Estimated by a model fitted to DFT

When the Mo₃Ga(111) (Pm3̄n)/Mo(111) (Im3̄m) interface is calculated with ML-estimated r²SCAN+rVV10, the interfacial work of separation is 5.02 J/m².
We ran ML-estimated r²SCAN+rVV10 on the Nb₃Sn(100) (Pm3̄n)/LaZn₅(101̄0) (P6/mmm) interface and found that its interfacial work of separation is 3.07 J/m².
We ran ML-estimated r²SCAN+rVV10 on the MgF₂(100) (P4₂/mnm)/RbLuO₂(0001) (R3̄m) interface and found that its interfacial work of separation is 0.21 J/m².
We ran ML-estimated r²SCAN+rVV10 on the LaOCl(001) (P4/nmm)/PdP₂O₆(010) (Pmna) interface and found that its interfacial work of separation is 0.31 J/m².
We ran ML-estimated r²SCAN+rVV10 on the TiAl(101) (P4/mmm)/CuBr(100) (F4̄3m) interface (remark: this method failed a lab check: work of separation) and found that its interfacial work of separation is 1.81 J/m².
When the ZrN(100) (Fm3̄m)/TaP(001) (I4₁md) interface is calculated with ML-estimated r²SCAN+rVV10, the interfacial work of separation is 5.41 J/m².
We ran ML-estimated r²SCAN+rVV10 on the Gd₃BiO₃(100) (C2/m)/SrWO₄(001) (I4₁/a) interface and found that its interfacial work of separation is 1.07 J/m².
We ran ML-estimated r²SCAN+rVV10 on the Bi₄Se₃(0001) (R3̄m)/AlSb(111)B (F4̄3m) interface (remark: this method failed a lab check: work of separation) and found that its interfacial work of separation is 0.48 J/m².
When the BeSiN₂(010) (Pna2₁)/SrTe(100) (Fm3̄m) interface is calculated with ML-estimated r²SCAN+rVV10, the interfacial work of separation is 1.02 J/m².
We ran ML-estimated r²SCAN+rVV10 on Pmmn Ag3Sn(001) on P63/mmc Ti(10-10) and found that its interfacial work of separation is 3.34 J/m².
When the CaHCl(001) (P4/nmm)/PbS(100) (Fm3̄m) interface is calculated with ML-estimated r²SCAN+rVV10, the interfacial work of separation is 0.21 J/m².
We ran ML-estimated r²SCAN+rVV10 on I4/mcm Ta2B(001) on P63/mmc Os(0001) and found that its interfacial work of separation is 5.87 J/m².
We ran ML-estimated r²SCAN+rVV10 on the Ta₂AlC(0001) (P6₃/mmc)/IrGe₄(0001) (P3₁21) interface and found that its interfacial work of separation is 4.25 J/m².
When the HfTe₂(0001) (P3̄m1)/Bi₂O₃(010) (P2₁/c) interface is calculated with ML-estimated r²SCAN+rVV10 (remark: this method failed a lab check: work of separation), the interfacial work of separation is 0.23 J/m².
When the LaSb(100) (Fm3̄m)/SrO(100) (Fm3̄m) interface is calculated with ML-estimated r²SCAN+rVV10 (remark: this method failed a lab check: work of separation), the interfacial work of separation is 0.58 J/m².
We ran ML-estimated r²SCAN+rVV10 on the Ni₂Si(101) (Pnma)/YGa₂(101̄1) (P6/mmm) interface and found that its interfacial work of separation is 2.94 J/m².
We ran ML-estimated r²SCAN+rVV10 on the W₂C(111) (Pbcn)/TiTc(100) (Pm3̄m) interface and found that its interfacial work of separation is 6.03 J/m².
When the HfIr₃(100) (Pm3̄m)/SrZrO₃(100) (Pm3̄m) interface is calculated with ML-estimated r²SCAN+rVV10 (remark: this method failed a lab check: work of separation), the interfacial work of separation is 1.94 J/m².
We ran ML-estimated r²SCAN+rVV10 on the ZrH₂(101) (I4/mmm)/InVO₄(011) (Cmcm) interface (remark: this method failed a lab check: work of separation) and found that its interfacial work of separation is 2.01 J/m².
We ran ML-estimated r²SCAN+rVV10 on P63/mmc Mo2GaC(10-12) on P21/m Pt6Si5(001) and found that its interfacial work of separation is 3.11 J/m².
When P6/mmm LaCu2(10-11) on Pm-3m HoMg(100) is calculated with ML-estimated r²SCAN+rVV10, the interfacial work of separation is 2.14 J/m².
When the TiSe₂(0001) (P3̄m1)/ZrS₂(0001) (P3̄m1) interface is calculated with ML-estimated r²SCAN+rVV10 (remark: this method failed a lab check: work of separation), the interfacial work of separation is 0.32 J/m².
When P63/mmc Be(0001) on I-43m Pd16S7(110) is calculated with ML-estimated r²SCAN+rVV10, the interfacial work of separation is 2.98 J/m².
We ran ML-estimated r²SCAN+rVV10 on the VFeSb(110) (F4̄3m)/K₂MgH₄(001) (I4/mmm) interface and found that its interfacial work of separation is 0.8 J/m².